ML-r2SCAN+rVV10 gives Te$_{10}$H$_{9}$BrO$_{3}$ (P2$_{1}$) an energy separation ΔE to the next valence band of 0.015 eV. ML-r2SCAN+rVV10 gives C$_{12}$H$_{14}$Au$_{2}$O$_{4}$ (P1) an energy separation ΔE to the next valence band of 0.434 eV.